formula  space group  system  theory  remark  result
CaF2-type FeSi2(110) surface  -  -  ML-BEEF-vdW, on RPBE's structures  -  BEEF-vdW nitrogen adsorption energy E_ads -0.43 eV
La4CdHfP2  Amm2  -  ML-r2SCAN+rVV10  -  plasma frequency 2.03 eV
amorphous Si46La37Th17 oxynitride with 38% N  -  -  ML-r²SCAN  a learned potential made the glass  formation energy per atom -2.57 eV atom⁻¹
MgZrN2  Pnma  -  ML-r²SCAN  -  modulus of elasticity in shear 78 GPa
BiGaTeO6  P-31c  (10-12) surface  ML-r²SCAN  -  VBM depth below vacuum 6.86 eV
YSe(100) (Fm-3m)/Ho2O3(110) (Ia-3)  -  -  ML-r2SCAN+rVV10 with HSE06 band edges  this method failed a lab check; 4f levels left out  φ_Bn 0.92 eV
ZrCr2 on AlSb(001)  -  -  ML-r²SCAN  -  energy per unit interface area 0.36 J/m^2
Pr3Cu2Pd3(010) surface  Cmcm  -  ML-RPBE  -  RPBE adsorption energy of H -0.36 eV
Ag2SiS3  Cmc21  neutral Ag vacancy, Ag-rich  ML-r2SCAN+rVV10  -  energy of formation 0.73 eV
Th3V3Sn4(110) surface  I-43d  -  ML-RPBE  -  *CH3 adsorption energy ΔE from RPBE 0.08 eV
BaCl2 bilayer  -  -  ML-r2SCAN+rVV10  this method failed a lab check  work of separation W_sep 0.287 J/m^2
Ti7MoC8  I4/mmm  (001) surface  an ML model of the study of adsorption in HSE06 (starting from r2SCAN's structures)  -  ΔE_H* (HSE06) -0.35 eV
Pm-3n Mo3Ga(100) on F-43m ScAuSn(110)  -  -  ML-r2SCAN+rVV10  this method failed a lab check  W_sep 3.07 J/m^2
LaAlO3  P3  point defect La_i  an ML model of the study of a defect (r2SCAN, against HSE06's band edges)  further charges may be stable  defect formation enthalpy at mid-gap E_F under the growth conditions most favourable to the defect 6.14 eV
C24H40PbN2O4  P-1  -  ML-HSE06  -  predicted band-gap energy 4.51 eV
bilayer ScOBr  -  -  ML-r2SCAN+rVV10  this method failed a lab check  work of separation W_sep 0.213 J/m^2